Estimates for ideal, clean interfaces

When a FeB (001) (Pnma)/CoSi2 (110) (Fm-3m) stack is calculated with ML-predicted r2SCAN+rVV10, the W_sep is 3.6 J m-2.
We ran ML-predicted r2SCAN+rVV10 on Bi (0001)/AlF3 (01−12) (remark: this method failed a lab check: a work of adhesion's change between two substrates) and found that its W_sep is 0.18 J m-2.